ordered LiBr₀.₇₅Cl₀.₂₅ in Pm3̄m, cubic
functional: ML-DFT-HSE06
estimated band gap: 6.40 eV

amorphous Si₀.₆₇Al₀.₂B₀.₁Mg₀.₀₃O₁.₈₂
functional: ML-r2SCAN with HSE06's shift
remark: a learned potential made the glass; this method failed a lab check
estimated Tauc gap: 7.01 eV

RbZn2InS4 in Pmn21, Dy on Zn's site
functional: an ML model of the study of a defect (r2SCAN, against HSE06's band edges, with one trapped carrier's self-interaction removed)
remark: further charges may be stable
defect's formation energy in mid-gap, under the growth that favours it: 0.74 eV

TiSb₂ (112) on top of FeSn (0001)
functional: ML-r2SCAN+rVV10
remark: this method failed a lab check
work of separation: 2.21 J/m²

Ga₃In₂Pd₃Pt in P6̄2m, hexagonal
functional: ML-DFT-r2SCAN
plasma frequency: 5.44 eV

Rb2CrO4 in Pnma, (001) surface, from the bulk band edges
functional: ML-DFT-HSE06
ionization potential: 6.42 eV

BCsF₆K₂ in R3̄, rhombohedral
functional: ML-DFT-r2SCAN
hole mass: 22.4 m_e

ZnTe₀.₃₇₅Se₀.₆₂₅/In₀.₃₁₂₅Al₀.₆₈₇₅As₀.₀₆₂₅P₀.₉₃₇₅ heterojunction, pseudomorphic on AlAs(110)
functional: ML-HSE06 with spin–orbit coupling
remark: this method failed a lab check
electron barrier from the first layer into the second: -0.13 eV

interface between C₄₉-TiSi₂ and GaSb (001)
functional: ML-DFT-r2SCAN
interface energy: 1.06 J/m²

AsIr₅Sc₄Y in Cmm2, orthorhombic
functional: ML-DFT-r2SCAN
plasma frequency: 3.96 eV

ZrPt8 in I4/mmm
functional: ML-DFT-r2SCAN
estimated band gap: 0.00 eV

amorphous Ga₁₉Se₁₅Te₆₆
functional: ML-r2SCAN+D3
remark: a learned potential made the glass
formation energy: -0.13 eV/atom

Cu2SiSe3 in Cc, Co on Cu's site
functional: ML-r2SCAN with HSE06 band edges
remark: further charges may be stable
transition level above valence band (0/-1): 1.53 eV

CaP₂Sr₂ in Ibam, orthorhombic, Ag at the Ca position, at the defect's most favorable μ limit
functional: ML-r2SCAN+rVV10 with HSE06 band edges
remark: further charges may be stable
formation energy with Fermi level in mid gap: 0.71 eV

CaFe₂O₆S₂Sr₄ in P4̄m2, tetragonal, vacant S site
functional: ML-r2SCAN with HSE06 band edges
remark: further charges may be stable
transition level above valence band (0/-1): 3.28 eV

film of CrSi₂ (101̄0) on Bi₂Te₃ (0001)
functional: ML-r2SCAN+rVV10 with HSE06 band edges
valence offset (film less substrate): 0.60 eV